At the ML-DFT-r2SCAN level, Ru3Os on amorphous ZrO2 (remark: a learned potential made the glass; this method failed a lab check) shows an effective work function of 4.49 eV.
According to ML-DFT-r2SCAN, IrRe on amorphous Al2O3 (remark: a learned potential made the glass; this method failed a lab check) has an effective work function of 4.72 eV.
At the ML-DFT-r2SCAN level, the interface between crystalline HfWN2 and a-Al2O3, interfacial oxygen 4.5 nm⁻² (remark: a learned potential made the glass; this method failed a lab check) shows an effective work function of 4.67 eV.
At the ML-DFT-r2SCAN level, the interface between Ru3Si and a-HfO2 (remark: a learned potential made the glass; this method failed a lab check) shows an effective work function of 4.34 eV.
According to ML-DFT-r2SCAN, the interface between crystalline PbNbN2 and a-HfO2 (remark: a learned potential made the glass; this method failed a lab check) has an effective work function of 4.12 eV.
According to ML-DFT-r2SCAN, AuPt on amorphous HfSiO4 with 2 O/nm² between them (remark: a learned potential made the glass; this method failed a lab check) has an effective work function of 5.95 eV.
According to ML-DFT-r2SCAN, the interface between Mo3Nb and a-Al2O3 (remark: a learned potential made the glass; this method failed a lab check) has an effective work function of 3.95 eV.
According to ML-DFT-r2SCAN, the interface between Al3Zr and a-HfO2 (remark: a learned potential made the glass; this method failed a lab check) has an effective work function of 3.49 eV.
According to ML-DFT-r2SCAN, the interface between Sn3Sc and a-HfO2, interfacial oxygen 2 nm⁻² (remark: a learned potential made the glass; this method failed a lab check) has an effective work function of 3.90 eV.
At the ML-DFT-r2SCAN level, the interface between crystalline OsC and a-Al2O3, interfacial oxygen 4.5 nm⁻² (remark: a learned potential made the glass; this method failed a lab check) shows an effective work function of 5.39 eV.
At the ML-DFT-r2SCAN level, the interface between crystalline Nb3ScN4 and a-HfSiO4 (remark: a learned potential made the glass; this method failed a lab check) shows an effective work function of 3.92 eV.
At the ML-DFT-r2SCAN level, the interface between crystalline Hf3PtN4 and a-ZrO2, interfacial oxygen 4.5 nm⁻² (remark: a learned potential made the glass; this method failed a lab check) shows an effective work function of 4.18 eV.